Estimates, from a fitted model

ML-estimated c lattice parameter [Å]:
Ti5AlBi2 (No. 140) 5.09
I4/mmm K3FeF6 11.41
P4/nmm TbSrAsO 14.02
Ba2Re6Se1.76S9.24 (No. 167) 14.15
La0.95Bi0.05Co1.91As2 (No. 139) 11.09
P-421m La2Zn2GeO7 5.58
P4/nmm HfGe2Cu 9.15
Mg2NCl0.95I0.05 (No. 166) 23.34
Yb2Be2SiO7 (No. 113) 5.20
P42/nnm Au10EuPd2 6.34
Li5TbMo4O16 (No. 88) 10.04
Rb2KCu2S4 (No. 132) 14.00
RbCdAs (No. 194) 9.27
MgZrSi3S9 (No. 188) 10.42
BaIrGe (No. 129) 9.80
Cr2GdGeSi (No. 139) 10.15
NiPdF6 (No. 148) 14.57
I2La2S5Sr3 (No. 139) 22.49
Cd4RuO6 (No. 167) 11.41
Pr10Ga8O3 (No. 191) 7.94
NaAsS3 (No. 136) 12.76
Be2CdSb2 (No. 156) 6.93
NaGa(SO4)2 (No. 150) 9.32
I41/amd LuNi7O3 8.70